Machine-learning estimates, not calculations

Cmcm HfGe2(010) on P63/mmc MoS2(0001) was studied in surrogate r2SCAN+rVV10 (remark: this method failed a lab check: work of separation), where its work per unit area to separate the interface into two free surfaces equals 0.9 J/m^2. rhombohedral Sb(01-15) grown on tetragonal CsAuCl3(112) was studied in surrogate r2SCAN+rVV10 (remark: this method failed a lab check: work of separation), where its work per unit area to separate the interface into two free surfaces equals 0.3 J/m^2. Amm2 KNbO3(010) on Pnnm InS(100) was studied in surrogate r2SCAN+rVV10, where its work per unit area to separate the interface into two free surfaces equals 0.5 J/m^2. hexagonal SrAg5(0001) grown on cubic SrCl2(111) was studied in surrogate r2SCAN+rVV10 (remark: this method failed a lab check: work of separation), where its work per unit area to separate the interface into two free surfaces equals 0.4 J/m^2.